Approximate values from a learned model for materials that may not exist (not calculations):

Calculations on amorphous SiO2/HfO2 with an oxide layer of 75% Ag and 25% Ca with ML-r2SCAN meta-GGA (remark: a learned potential made the glass; this method failed a lab check; the HfO2 is largely crystalline) yield a Vth change of -0.977 V.
With ML-r2SCAN meta-GGA, we obtain for a-Si0.5Ta0.43Y0.07O1.84N0.23 (remark: a learned potential made the glass) an energy of formation per atom of -2.75 eV atom⁻¹.